Estimated by a model fitted to DFT

Formula & Functional & Remark & Work of separation [J/m²] \\
\hline
cubic NbN (100)/trigonal HfSe2 (0001) interface & ML-estimated r²SCAN+rVV10 & this method failed a lab check: work of separation & 1.2 \\